Estimates, from a fitted model

# ML-estimated formation enthalpy [eV/atom]; ML-estimated volume per atom [Å³]
BaURuO6 is -2.68 15.12
K4UO5 is -2.53 18.04
U0.36Ti2.64O6 is -3.33 11.12
Th5P3 is -1.27 25.1
UGe is -0.50 22.8
NpMg3 [Fm-3m] is -0.03 23.8
Cs4SrU3O12 is -3.05 18.36
PaBi is -0.49 29.2
Np2S5 [C2/c] is -1.54 21.0
Pu0.99Am0.01O2 is -3.67 13.04
UTa5Ga4Si4 is -0.48 16.30
Cs8SrUTe2O14 is -2.19 21.5
ThAu2Se5 is -0.75 24.6
Cs2NaPuN6 is -0.38 19.70
U5Si3 [P4/ncc] is -0.38 20.9
I5Pa is -1.01 43.4